According to ML-HSE06, Ag3Ni2O2(AsO4) in Cm, #8 has a predicted direct band gap of 1.84 eV.

At the ML-r2SCAN+rVV10 level, RuO(NO3)2 in P21/c, #14 shows a mh* (DOS) of 10.5 m0.